These calculated values have been blurred a little, so none is exact

approximate HSE06 gives Siᵢ migration in aluminium nitride (charge state +4) (remark: r2SCAN's barrier changed by +0.40 eV from the smaller supercell to the larger, so it may not be converged in the cell's size) a migration barrier in the (0 0 1) plane of 3.09 eV.
approximate r2SCAN predicts that Mnᵢ migration in zinc monoselenide (charge state +2, unpaired electrons: 5) has a migration energy (E_m) for three-dimensional transport of 0.48 eV.